ML-r2SCAN meta-GGA predicts that Ca2Pt2ZnY3 [Cm] has a width of the hyperbolic region of 0.000 eV.

ML-r2SCAN meta-GGA predicts that MgPt4Cu [Cmmm] has a width of the hyperbolic region of 0.000 eV.